Estimated by a model fitted to DFT

ML-HSE06 gives Y substituting for Al paired with substitutional Fe on the Al site at nearest-neighbour distance in wurtzite AlN [P63mc] (remark: shallow levels aren't counted) a transition level above valence band (+1/0) of 0.55 eV.